Estimated by a model fitted to DFT

At the surrogate HSE06 level, Sr on Zn's site next to interstitial Ga in InGaZnO4 in P2/m (an ordered alloy) shows a binding energy of the neutral pair of 0.19 eV.

According to surrogate r2SCAN, Au_Si with a neighbouring V_Si with charge -1 in SiC (3C) has a migration barrier of 4.78 eV.

According to ML-estimated HSE06, the Sr_Hf-V_Hf complex in HfZrO4 in Pc (an ordered alloy) (remark: shallow levels aren't counted) has a ε(-4/-6) − E_V of 2.5 eV.

According to ML-HSE06, a single Na interstitial immediately neighbouring a single C interstitial in diamond (C) (remark: shallow levels aren't counted) has a E(0/-1) − E_VBM of 3.5 eV.

According to ML-predicted HSE06, Mn on Al's site next to a vacancy of N in wurtzite AlN in P63mc has a binding energy (positive if they attract) (Mn_Al(0) + v_N(+1) → Mn_Al–v_N(+1)) of 0.96 eV.

At the surrogate HSE06 level, one Cu atom in an interstitial position paired with the Ca monovacancy at nearest-neighbour distance in fluorite CaF2 shows an energy lowering upon pairing, v_Ca(0) + Cu_i(+2) → v_Ca–Cu_i(+2) of 2.38 eV.

At the ML-HSE06 level, the Ca_Ga-V_Ga pair in monoclinic Ga2O3 (remark: shallow levels aren't counted) shows a E(0/-1) − E_VBM of 1.88 eV.

According to estimated HSE06, C on the O site paired with Na on the Ti site in anatase TiO2 has a binding energy (Fermi level at mid-gap) of 2.69 eV.

At the ML-predicted HSE level, a complex of beryllium incorporated on the gallium sublattice and vanadium in an interstitial position in zinc-blende GaAs in F-43m shows a binding energy (positive if they attract) (between neutral defects) of 1.7 eV.

According to surrogate HSE06, the 1NN complex of the Cd_Y substitutional defect with substitutional Zn on the Y site in cubic Y2O3 in Ia-3 has a stabilization energy of the pair in Cd_Y(-1) + Zn_Y(-3) → Cd_Y–Zn_Y(-4) of -0.46 eV.

According to estimated r2SCAN, Re on interstitial sites in the 0 charge state in SiO2 in P3221 (α-quartz) has a migration barrier of 0.92 eV.

According to ML-HSE06, Ca at a site normally held by Cu next to the Fe_Cu substitutional defect in cuprite Cu2O has a binding energy associated with Ca_Cu(+1) + Fe_Cu(0) → Ca_Cu–Fe_Cu(+1) of 0.28 eV.

At the ML-estimated HSE06 level, a nearest-neighbor pair of an iron atom at an interstitial site and a Sc_Ti substitution in tetragonal SrTiO3 shows a binding energy (positive if they attract) (Sc_Ti(-1) + Fe_i(+1) → Sc_Ti–Fe_i(0)) of 0.04 eV.

According to ML-predicted r2SCAN, H on the N site paired with a N vacancy in ZrN (rock-salt) has an energy barrier for diffusion (excluding formation) of 2.18 eV.

According to ML-estimated HSE06, a V_In vacancy beside substitutional calcium on the indium sublattice in bixbyite In2O3 has a binding energy at E_F = the conduction band's bottom of -0.97 eV.

According to ML-predicted r2SCAN, Zr_int carrying total charge +4 in SnO (tetragonal) has a migration barrier of 1.27 eV.

At the surrogate HSE06 level, interstitial Co next to interstitial Mn in quartz-type GeO2 shows a complex binding energy with E_F at the host's own trapped hole's level of -1.78 eV.

At the estimated HSE06 level, a complex of a V_S vacancy and an extra, interstitial nitrogen atom in 2H-MoS2 in P63/mmc shows a binding energy of the complex formed via v_S(0) + N_i(+1) → v_S–N_i(+1) of 1.78 eV.

According to surrogate HSE06, Mn on Ga's site next to Nb on Ga's site in wurtzite GaN in P63mc has a binding energy (positive if they attract) (Mn_Ga(0) + Nb_Ga(+2) → Mn_Ga–Nb_Ga(+2)) of 0.34 eV.

At the ML-r2SCAN level, Sn-site Fe with an adjacent Sn vacancy carrying total charge -4 in SnO2 (rutile) shows an activation energy for migration of 2.56 eV.

At the ML-HSE06 level, the Ag_Si-Bi_Si complex in c-Si shows a neutral-state association energy of 1.16 eV.

At the estimated HSE06 level, the nearest-neighbour pair of substitutional Ge on the Zr site and an extra C atom between lattice sites in baddeleyite (ZrO2) shows a pair binding energy at total charge 0 of 1.56 eV.

According to estimated HSE06, an indium atom occupying a silicon site beside gallium replacing a silicon atom in β-Si3N4 (remark: shallow levels aren't counted) has an energy of the -1/-2 transition below the conduction band bottom of 4.35 eV.

According to estimated HSE06, Y substituting for Zn paired with F at a site normally held by O at nearest-neighbour distance in wurtzite ZnO has a complex binding energy with E_F at the conduction band's bottom of -0.54 eV.

According to ML-predicted HSE06, N on the O sublattice adjacent to Sb on the Al sublattice in corundum (Al2O3) has a fixed-charge binding energy (q = +5) of -1.92 eV.

At the estimated HSE06 level, the B_Mg-Be_Mg complex in MgO in Fm-3m (remark: shallow levels aren't counted) shows a ε(+2/+1) above the valence band maximum of 0.35 eV.

At the ML-HSE06 level, the 1NN complex of Si substituting for Se with Be substituting for W in 2H-WSe2 shows an association energy for Be_W(0) + Si_Se(0) → Be_W–Si_Se(0) of 1.54 eV.

At the ML-predicted HSE06 level, the Ti_Hf-W_Hf complex in monoclinic HfO2 (remark: shallow levels aren't counted) shows a charge transition level (-2/-3) below the conduction band minimum of 0.14 eV.

According to surrogate r2SCAN, As(Ni) diffusing via V(Ni) in orthorhombic NiSi has a long-range migration barrier of 2.33 eV.

According to surrogate HSE06, P occupying one Te site and substitutional I on the Te site side by side in zinc-blende ZnTe has a reaction energy gain for I_Te(+1) + P_Te(-1) → I_Te–P_Te(0) of 0.4 eV.

At the ML-predicted HSE06 level, Ta in interstitial configuration with charge 0 in Sc2O3 in Ia-3 (bixbyite) shows a long-range migration barrier of 2.1 eV.

According to ML-r2SCAN, mobile interstitial B in the +3 charge state in AlAs (zinc-blende) has a migration barrier of 0.89 eV.